Predictions of a model fitted to DFT

At the ML-r2SCAN+rVV10 level, non-crystalline Y0.26Ge0.25Se0.18S0.31 (remark: a learned potential made the glass) shows a volumetric mass density of 4.64 g/cm^3.

At the ML-DFT-r2SCAN level, the (01-14) surface of Mn3Ni2F4 (P-3m1) shows a γ_surf of 0.54 J m⁻².

According to ML-HSE06 + spin-orbit coupling, the junction between ZnSe and Ge1−xSnx (x = 0.0625), (110) orientation, at the in-plane lattice constant of GaAs (remark: this method failed a lab check) has a conduction band offset E_c(Ge0.9375Sn0.0625) − E_c(ZnSe) of -0.15 eV.

At the ML-r2SCAN with HSE06 band edges level, the ScGa2/Ga2AsP (001) contact (remark: this method failed a lab check) shows a Schottky barrier Φ_n of 0.85 eV.